Output of a DFT surrogate for possibly hypothetical materials

Calculations on Ta$_{5}$V$_{3}$N$_{2}$O$_{20}$ [Cmmm] with ML-r2SCAN yield an effective mass of electrons of 1.95 m₀.
Calculations on NaLiV$_{2}$Mo$_{2}$O$_{12}$ [P1] with ML-HSE06 yield a high-frequency dielectric constant ε$_{∞}$ of 4.42.
With ML-HSE06, we obtain for BaGeBr$_{6}$ [Pnnm] a predicted bandgap energy of 2.54 eV.
With ML-HSE06 with spin–orbit coupling, we obtain for Si0.9375Sn0.0625/Ge on Ge0.9Sn0.1(001) (remark: this method failed a lab check) a VBM of the first layer relative to the second layer of -0.42 eV.
With ML-HSE06, we obtain for K$_{2}$Ni$_{3}$As$_{3}$PO$_{14}$ [P2$_{1}$] a predicted bandgap energy of 4.72 eV.
Calculations on a neutral Ga vacancy (VGa) in ordered In$_{0.125}$Ga$_{0.875}$As [F$\bar{4}$3m] (gallium-rich environment) with ML-r2SCAN+rVV10 yield an energy of formation of 3.51 eV.
Calculations on a (001) slab of RaAg$_{2}$SnSe$_{4}$ [I222] (from the bulk band edges) with ML-HSE06 yield an ionization energy of 4.85 eV.
Calculations on MoCl$_{6}$ [P2$_{1}$/m] with ML-r2SCAN and r2SCAN+rVV10 yield a high-frequency dielectric constant ε$_{∞}$ of 5.15.
Calculations on the SiGe (Ge fraction 0.5)/InGaP (In fraction 0.5) interface on a (001) Si$_{0.75}$Ge$_{0.25}$ substrate with ML-HSE06 with spin–orbit coupling (remark: this method failed a lab check) yield a VBM of the first layer relative to the second layer of 0.45 eV.
With ML-HSE06 with spin–orbit coupling, we obtain for the InAlAs (In fraction 0.4375)/In$_{0.3125}$Ga$_{0.6875}$As$_{0.3125}$Sb$_{0.6875}$ interface on a (001) InAs$_{0.25}$P$_{0.75}$ substrate (remark: this method failed a lab check) a CBM of the second layer relative to the first layer of -0.14 eV.
Calculations on a-SiO$_{2}$/(Ce,Eu)O$_{x}$/a-HfO$_{2}$ (Ce:Eu = 75:25 in the interlayer) with ML-r2SCAN (remark: a learned potential made the glass; this method failed a lab check; the HfO2 is largely crystalline) yield a change in threshold voltage of -0.465 V.
With ML-r2SCAN+rVV10, we obtain for KLa2ThGa2Te2 [R-3m] an E$_{f}$ of -1.14 eV atom⁻¹.